{"compound": "In-Zn-Ga compound In4ZnGa2", "space_group": "R-3m", "method": "ML-r2SCAN", "energy of formation [eV/atom]": 0.07}
{"compound": "Ir-Fe-Zn compound IrFe2Zn5", "space_group": "P4/mmm", "system": "(111) facet", "method": "ML-r2SCAN", "surface energy [J/m2]": 1.55}
{"compound": "ScNb6InO12 (scandium niobium indium oxide)", "space_group": "Amm2", "system": "absolute temperature 300 K", "method": "ML-r2SCAN", "isotopically pure lattice thermal conductivity [W/(m K)]": 8.2}
{"compound": "amorphous Ag57Zr43 oxynitride with 25% N", "method": "ML-r2SCAN", "remark": "a learned potential made the glass", "static dielectric constant": 23.1}
{"compound": "Zn(0001) on Si-ended Ti3SiC2(0001) (312 MAX structure)", "method": "ML-r2SCAN+rVV10", "remark": "this method failed a lab check", "work of separation [J/m²]": 1.71}
{"compound": "orthorhombic FeAl6(111) covered by cubic YH2(111)", "method": "ML-r2SCAN+rVV10", "remark": "this method failed a lab check", "work of separation [J/m²]": 1.67}
{"compound": "Bi6Ge2Si", "space_group": "P-62m", "method": "ML-r2SCAN", "predicted band gap [eV]": 0.00}
{"compound": "BIn2N3", "space_group": "Cmc2_1", "system": "(131) facet", "method": "ML-r2SCAN", "ionization energy [eV]": 5.23}
{"compound": "Sc-Co compound ScCo2", "space_group": "Fd-3m", "system": "(311) facet", "method": "ML-r2SCAN", "work function [eV]": 3.78}
{"compound": "Ni11Mn3O16 (nickel manganese oxide)", "space_group": "C2/m", "system": "(001) facet", "method": "ML-r2SCAN+U", "ionization energy [eV]": 4.99}
{"compound": "TlBa5Cl4", "space_group": "I4/m", "method": "ML-r2SCAN", "phonon-limited resistivity at 300 K [μΩ cm]": 69}
{"compound": "Li5Ge2 (lithium germanide)", "space_group": "R-3m", "method": "ML-r2SCAN+rVV10", "shear modulus [GPa]": 34.1}